ML estimates for possibly hypothetical materials (not calculations):

[ML-r2SCAN with HSE06 band edges] Sr2MgN2 [P21/m], interstitial Mg, in the growth that favours it most (remark: further charges may be stable): defect formation enthalpy with the Fermi energy at midgap = 1.56 eV
[ML-HSE06 with spin–orbit coupling] InSb/Al₀.₁₂₅In₀.₈₇₅Sb heterojunction on In₀.₇₅Al₀.₂₅Sb(001) (remark: this method failed a lab check): valence band offset ΔEv (positive if lower in the second layer) = 0.09 eV
[ML-r2SCAN] cubic barium dicarbide [P2₁3, no. 198]: ΔHf = 0.01 eV atom⁻¹
[ML-r2SCAN+U] orthorhombic ferric niobate(1 0 0) slab [Pbcn, no. 60]: valence band maximum below the vacuum level = 7.74 eV
[ML-r2SCAN with HSE06 band edges] β-Ca₃Al₂N₄, Si-for-Al substitution, at the allowed chemical potentials that minimize its formation energy (remark: further charges may be stable): defect formation enthalpy with the Fermi energy at midgap = 0.18 eV
[ML-HSE06] orthorhombic LiMgVO₄(1 0 0) slab [Pnma, no. 62], from the bulk band edges: valence band maximum below the vacuum level = 7.23 eV
[ML-r2SCAN] rhombohedral Al₃Si₂(011̄5) slab [R3̄m, no. 166]: γ_surf = 0.77 J/m²
[ML-r2SCAN] monoclinic Ni₂Al₉(0 1 0) slab [P2₁/c, no. 14]: WF = 4.31 eV
[ML-r2SCAN] orthorhombic ScAg₃Ga₂(0 0 1) slab [Pnma, no. 62]: WF = 4.21 eV
[ML-r2SCAN with HSE06 band edges] AuTaO3 [C2/m], Ta vacancy (remark: further charges may be stable): acceptor ionization energy (0/−) = 0.43 eV
[ML-r2SCAN+rVV10] SrPdBi2 [Immm], (105) surface: WF = 3.67 eV
[ML-r2SCAN+rVV10] Sn6S5Se [C2/m]: shear modulus μ = 32.3 GPa